Machine-learning estimates, not calculations

formula	method	remark	work of separation W$_{sep}$ [J/m2]
R32 Ni3S2(01-12) on Pa-3 MgTe2(110)	estimated r2SCAN+rVV10	this method failed a lab check: work of separation	1.1